Learned estimates of DFT results for real and hypothetical materials (not calculations)

ML-HSE06 run on monoclinic Rb2Na2SiO4 in P21/m, No. 11 finished: estimated band gap Eg = 4.88 eV
ML-HSE06 run on cubic strontium iron chloride Sr2FeCl6 in Fm-3m, No. 225 finished: estimated band gap Eg = 3.67 eV